Properties predicted by machine learning for real and hypothetical materials (not simulated directly)

Task: estimate the ML-r²SCAN result for cubic Ga₄GeP₃ [P4̄3m, No. 215].
Answer: universal anisotropy factor AU 0.73